Estimates from a network trained on simulations for materials that may not exist (not simulated directly).

Formula & Functional & Remark & Valence offset (film less substrate) [eV] \\
\hline
hexagonal GaS(0001)/orthorhombic ThS₂(100) & ML-r2SCAN+rVV10 with HSE06 band edges & - & 0.73 \\
cubic YN(100)/cubic BaSnO₃(100) & ML-r2SCAN+rVV10 with HSE06 band edges & - & 2.09 \\
R-3m KErS2(0001) on Pnma GeSe(001) & ML-r2SCAN+rVV10 with HSE06 band edges & 4f levels left out & 0.70 \\
hexagonal SrCuAs(0001)/tetragonal MgF₂(100) & ML-r2SCAN+rVV10 with HSE06 band edges & - & 7.04 \\
cubic ScAuSn(110)/cubic BaO(100) & ML-r2SCAN+rVV10 with HSE06 band edges & - & 2.98 \\
P-3m1 MgI2(01-11) on R-3m B6P(10-11) & ML-r2SCAN+rVV10 with HSE06 band edges & - & -0.59 \\
hexagonal MoSe₂(0001)/cubic BP(111)A, fit 2 & ML-r2SCAN+rVV10 with HSE06 band edges & - & 0.00 \\
tetragonal Cu₂WS₄(001)/orthorhombic AgCuS(001) & ML-r2SCAN+rVV10 with HSE06 band edges & - & -1.30 \\
TiO₂(110) [P4₂/mnm]/orthorhombic AlInN₂(010) [wurtzite (10-10)] & ML-r2SCAN+rVV10 with HSE06 band edges & - & -1.35 \\
rhombohedral RbHoSe₂(0001)/cubic GaAs(111)A, fit 2 & ML-r2SCAN+rVV10 with HSE06 band edges & 4f levels left out & 1.00 \\
rhombohedral Ba₃W₂O₉(112̄3)/monoclinic ZnWO₄(110) & ML-r2SCAN+rVV10 with HSE06 band edges & - & 0.38 \\
fluorite ThO₂(111)/cubic CsH(100) & ML-r2SCAN+rVV10 with HSE06 band edges & - & -2.09 \\
F-43m GaSb(110) on R-3m Bi2Te2S(0001) & ML-r2SCAN+rVV10 with HSE06 band edges & - & 0.82 \\
orthorhombic PbBr₂(001)/rhombohedral KLaO₂(101̄4), fit 2 & ML-r2SCAN+rVV10 with HSE06 band edges & - & -0.56 \\
cubic Ge(110)/cubic CaSe(100) & ML-r2SCAN+rVV10 with HSE06 band edges & - & 1.59 \\
cubic Rb₂PtCl₆(111)/monoclinic Bi₂O₃(010) & ML-r2SCAN+rVV10 with HSE06 band edges & - & -1.76 \\